ML-r2SCAN meta-GGA predicts that a (10-13) slab of zirconium aluminum germanide ZrAl<sub>2</sub>Ge<sub>2</sub> (space group #164) has a specific surface energy of 0.70 J m⁻². ML-r2SCAN meta-GGA predicts that a (114) slab of zinc copper silicide ZnCuSi (space group #139) has a specific surface energy of 0.91 J m⁻².